About these data: all values are estimated by a machine-learned model of the named method and are neither calculated nor measured. Some random noise has been added.

We consider zinc-blende InP with Nb at a site normally held by In sitting right next to Bi occupying one P site (remark: all defects neutral), for which the ML-HSE06 pairwise binding energy is about 0.1 eV.
Using ML-r2SCAN, we find that the interfacial segregation energy for the Li interstitial at the HfGe/Si(001) interface (remark: an idealized interface) is -0.7 eV.
Checked the ML-HSE06 defect-defect binding energy for a complex of C substituting for F and a single F vacancy at nearest-neighbour separation in CaF2 (remark: all defects neutral) and got about 1.7 eV.
The dopant segregation energy (best interface site relative to the semiconductor interior, negative if the interface is preferred) for a substitutional Be atom at an interface site in the WGe2 (MoSi2 type)/Si(001) stack (remark: an idealized interface), according to ML-r2SCAN, is -1.6 eV.
As for a complex of one B atom in an interstitial position and Cu occupying one Ce site at nearest-neighbour separation in fluorite CeO2, the binding energy (energy released when two neutral defects form a neutral pair) with ML-HSE06 comes out at 5.3 eV.
ML-HSE06 | substitutional Bi on the Ge site in the first coordination shell of interstitial N in SiGe | binding energy (cost of moving the two defects far apart, all species neutral) | about 1.4 eV
The ML-HSE06 value of the binding energy (neutral pair relative to its separate neutral parts, positive if bound) for the P_Ge substitutional defect paired with substitutional Ba on the Ge site at nearest-neighbour distance in SiGe, ordered as zinc blende (the real alloy is random) is 1.0 eV.
The ML-HSE06 data give the neutral-pair binding energy for an extra O atom between lattice sites directly beside a single O atom replacing Ge in Ge as about 1.41 eV.
The interfacial work of separation (both surfaces relaxed, impurity retained by the one that binds it more strongly) that ML-r2SCAN assigns to the Cu(111)/TiSi-ended Mn5Si3-type Ti5Si3(0001) interface after the addition of 12.5 C atoms per square nanometre (remark: not checked against measurements) is 2.18 J/m².
The ML-HSE06 value of the binding energy (drop in energy from two distant neutral defects to one neutral pair) for the nearest-neighbour pair of a substitutional Cd atom and Al at an interstitial site in Ge (Fd-3m) is 1.82 eV.
In ML-HSE06, the binding energy (separated minus paired, all defects neutral) associated with Li substituting for Zn and an extra F atom between lattice sites on neighbouring sites in ZnSe (F-43m) is 1.0 eV.
Result for Ga occupying one Si site with one Pd atom in an interstitial position as its nearest neighbour in orthorhombic Si2N2O, ML-HSE06 level, defect binding energy (pair and separate parts all uncharged, positive means bound): about 4.5 eV.
In the ML-r2SCAN description of Ta2C(01-11) (anti-CdI2 structure) coated with NiAl(110), with B at 10.8 atoms per nm² at the boundary (remark: not checked against measurements), the work of separation is about 3.1 J/m².
ML-HSE06 | S occupying one C site and an interstitial Ni atom on neighbouring sites in 3C-SiC | neutral-state binding energy | 0.8 eV
Applied to vanadium on the Ge sublattice in the first coordination shell of O on the Si sublattice in SiGe, ML-HSE06 gives the binding energy (cost of moving the two defects far apart, all species neutral) as about 2.7 eV.
Here the binding energy (separated minus paired, all defects neutral) for the 1NN complex of the F interstitial with an extra C atom between lattice sites in germanium is given by ML-HSE06 as about 1.9 eV.
